manganese orthostannate (Pbam) by ML-r²SCAN+U => predicted band gap 1.2 eV
Al2Ga4Te3S3 (Cm) by ML-DD-r²SCANH with spin-orbit coupling => predicted band gap 2.0 eV
Zr2ZnNi4Ir2Pd4 (P1), (010) surface by ML-DFT (r2SCAN) => specific surface energy 1.9 J m-2
Hf26Li12Se39 (P-3) by ML-DFT (r2SCAN) => formation enthalpy -1.4 eV/atom
AlGaN (50% Al)–In0.0625Al0.875Ga0.0625N heterointerface on Al0.1875Ga0.8125N(10−10) by ML-HSE06 + SOC (remark: this method failed a lab check) => conduction band offset of In0.0625Al0.875Ga0.0625N with respect to Al0.5Ga0.5N 0.2 eV
amorphous Fe77P19Y4 by ML-DFT (r2SCAN) (remark: a learned potential made the glass) => ΔEf -0.2 eV/atom
SnNiVAlAsO8 (R-3) by ML-r²SCAN+U (remark: without LO-TO splitting) => top zone-centre optical mode 770 1/cm
LaCsO2 (R-3m), (10-14) face by ML-DFT (r2SCAN) => E_vac − E_VBM 3.2 eV